# A fitted model's guesses for known or invented materials (not calculations)

Zr5OsTe3 (C2/m) / ML-r2SCAN / estimated band-gap energy: 0.00 eV
non-crystalline (SnO₂)₀.₄₉(ZnO)₀.₃₂(ZrO₂)₀.₁₉ / ML-r2SCAN (remark: a learned potential made the glass) / low-frequency dielectric constant: 16.1
a-HfO₂–Ga₃Ag interface, with 2 interfacial O atoms per nm² / ML-r2SCAN (remark: a learned potential made the glass; this method failed a lab check) / EWF: 4.25 eV
Co₁₁RuSi₂₄ (011) surface (P1) / ML-r2SCAN / surface energy γ: 1.63 J/m2